Task: estimate the ML-r²SCAN result for the (201) facet of Ta₁₂Nb₁₄C₁₇ (space group Cmmm, no. 65).
Answer: workfunction 3.84 eV

Q: What does ML-r²SCAN give for K₃NaHf₂S₆ (space group C2/m, no. 12) (evaluated at temperature T = 300 K)?
A: The lattice thermal conductivity κ_pure of isotopically pure material is 2.39 W m⁻¹ K⁻¹.

Q: What does ML-r2SCAN with HSE06 band edges give for TiCu2Al on β-Ga2O3(100) (remark: this method failed a lab check)?
A: The n-type barrier height is 0.10 eV.

Task: estimate the ML-HSE result for a Se vacancy in CsLa₃In₂Se₆ (space group P1̄, no. 2) (remark: further charges may be stable).
Answer: ε(0/−1) − E_v 1.75 eV

Q: What does ML-r²SCAN give for the (110) surface of SrRhPt (space group Imma)?
A: The workfunction is 3.16 eV.

Q: What does ML-r2SCAN+rVV10 with HSE06 band edges give for P4/nmm LaSF(001) on C2221 Y3TaO7(100)?
A: The valence band offset (LaSF relative to Y₃TaO₇) is 0.06 eV.

Q: What does ML-HSE06 with spin–orbit coupling give for the SiGe (12.5% Ge)/SiGe (34.375% Ge) heterojunction, pseudomorphic on Si₀.₇₅Ge₀.₂₅(110) (remark: this method failed a lab check)?
A: The valence band offset (Si₀.₈₇₅Ge₀.₁₂₅ relative to Si₀.₆₅₆₂₅Ge₀.₃₄₃₇₅) is -0.18 eV.

Q: What does ML-r²SCAN give for SnOF₂ (space group P2₁, no. 4)?
A: The conduction-band effective mass is 0.39 m0.

Task: estimate the ML-r²SCAN result for Rb2SrHfMg2O6 (space group Cc).
Answer: conduction-band effective mass 0.48 m0

Q: What does ML-r2SCAN with HSE06 band edges give for Sn on Bi's site in Hf2RuPdBi2 (space group I-42d) (in the growth that favours it most) (remark: further charges may be stable)?
A: The defect formation enthalpy with the Fermi energy at midgap is 0.27 eV.

Task: estimate the ML-r2SCAN+rVV10 result for C₂₄H₂₀N₂O₁₀ (space group P1, no. 1).
Answer: conduction-band effective mass 7.5 m0

Q: What does ML-HSE06 with spin–orbit coupling give for the HgZnS (43.75% Hg)/magnesium sulfide heterojunction, pseudomorphic on Zn₀.₅Mg₀.₅Se(110) (remark: this method failed a lab check)?
A: The conduction band offset (MgS relative to Hg₀.₄₃₇₅Zn₀.₅₆₂₅S) is 1.58 eV.